These calculated values have been blurred a little, so none is exact.

If you need the work per unit area to separate the interface into two free surfaces for BaMoO₃ (111)/MgGeN₂ (010) (remark: this method failed a lab check: work of separation), approximate r²SCAN+rVV10 gives about 2.5 J m⁻².
The work per unit area to separate the interface into two free surfaces obtained with approximate r²SCAN+rVV10 for InN (0001)A/tetragonal ZrO₂ (101) is 2.22 J m⁻².
For P-3m1 BaMg2As2(0001) on Fm-3m K2PdCl6(111), the approximate r²SCAN+rVV10 work per unit area to separate the interface into two free surfaces is about 0.61 J m⁻².
System: a film of Be (0001) on zinc blende-type BAs (110) (remark: this method failed its lab check); functional: approximate r²SCAN+rVV10; reversible work per unit area to separate the interface into two free surfaces: 1.97 J m⁻².
If you need the work per unit area to separate the interface into two free surfaces for Pm-3m SrTiO3(100) on P63mc InN(10-10), approximate r²SCAN+rVV10 gives 1.40 J m⁻².
For a film of Ta (110) on orthorhombic perovskite-type LaScO₃ (010) (remark: this method failed a lab check: a work of adhesion's change between two substrates), we find the approximate r²SCAN+rVV10 reversible work per unit area to separate the interface into two free surfaces to be 1.5 J m⁻².
This section concerns Ti (10-11)/hexagonal MoS₂ (0001) (remark: this method failed a lab check: work of separation), whose work per unit area to separate the interface into two free surfaces in approximate r²SCAN+rVV10 is about 2.68 J m⁻².
